Surrogate-model predictions

ML-predicted r2SCAN+rVV10 gives CoGa (110)/BaNb<sub>4</sub>O<sub>6</sub> (001) a work per unit area to separate the interface into two free surfaces of 1.68 J m-2. ML-predicted r2SCAN+rVV10 predicts that FeNi<sub>3</sub> (110)/Nb<sub>5</sub>N<sub>6</sub> (10-12) has a work per unit area to separate the interface into two free surfaces of 3.33 J m-2. ML-predicted r2SCAN+rVV10 predicts that TiSi (001)/LiNbO<sub>3</sub> (11-20) (remark: this method failed a lab check: work of separation) has a work per unit area to separate the interface into two free surfaces of 1.4 J m-2. ML-predicted r2SCAN+rVV10 gives YCu<sub>5</sub> (10-10)/RbBr (110) (remark: this method failed a lab check: work of separation) a work per unit area to separate the interface into two free surfaces of 0.44 J m-2. ML-predicted r2SCAN+rVV10 predicts that Zn (0001) on a CoSi<sub>2</sub> (111) substrate (remark: this method has passed no lab check, and failed one on pairs that react) has a reversible work per unit area to separate the interface into two free surfaces of 1.97 J m-2. ML-predicted r2SCAN+rVV10 predicts that NbP (101)/Ti<sub>2</sub>AlC (0001) has a work per unit area to separate the interface into two free surfaces of 4.83 J m-2. ML-predicted r2SCAN+rVV10 predicts that Ta<sub>6</sub>S (10-1)/Al<sub>4</sub>C<sub>3</sub> (0001) (remark: this method failed a lab check: work of separation) has a work per unit area to separate the interface into two free surfaces of 1.76 J m-2. ML-predicted r2SCAN+rVV10 gives NiGe (101)/NaHoS<sub>2</sub> (0001) (remark: this method failed a lab check: work of separation) a work per unit area to separate the interface into two free surfaces of 0.48 J m-2. ML-predicted r2SCAN+rVV10 predicts that LaSn<sub>3</sub> (100)/MnPt (101) has a work per unit area to separate the interface into two free surfaces of 2.34 J m-2. ML-predicted r2SCAN+rVV10 predicts that V<sub>3</sub>Si (110)/Y<sub>6</sub>WO<sub>12</sub> (01-12) (remark: this method failed a lab check: work of separation) has a work per unit area to separate the interface into two free surfaces of 2.65 J m-2. ML-predicted r2SCAN+rVV10 gives Ta<sub>4</sub>N<sub>5</sub> (001)/NbTe<sub>4</sub> (100) a work per unit area to separate the interface into two free surfaces of 1.25 J m-2. ML-predicted r2SCAN+rVV10 gives Li (111)/LiZn (110) a work per unit area to separate the interface into two free surfaces of 1.31 J m-2. ML-predicted r2SCAN+rVV10 predicts that Fm-3m HfB12(100) on Pm-3m VIr3(110) has a work per unit area to separate the interface into two free surfaces of 5.37 J m-2. ML-predicted r2SCAN+rVV10 gives Ni<sub>3</sub>C (01-12)/Pd<sub>3</sub>Sn (111) a work per unit area to separate the interface into two free surfaces of 3.36 J m-2. ML-predicted r2SCAN+rVV10 gives Ta<sub>4</sub>AlC<sub>3</sub> (0001)/InSe (0001) [P-6m2] (remark: this method failed a lab check: work of separation) a work per unit area to separate the interface into two free surfaces of 1.53 J m-2. ML-predicted r2SCAN+rVV10 gives Ta<sub>2</sub>N (11-2-1)/Tc (10-10) a work per unit area to separate the interface into two free surfaces of 5.04 J m-2.